tetragonal Sc$_{4}$AlSn (space group P4/mmm) / ML-r²SCAN / lowest unscreened intraband plasma energy over electric-field directions: 1.92 eV
tetragonal VMo$_{5}$B$_{4}$ (space group P4/m) / ML-r²SCAN / lowest unscreened intraband plasma energy over electric-field directions: 4.85 eV